{"formula": "Mg7V5Sn", "sg": "Imm2, #44", "xc": "ML-r²SCAN", "ε″ (interband, 1.25 eV)": 34.8}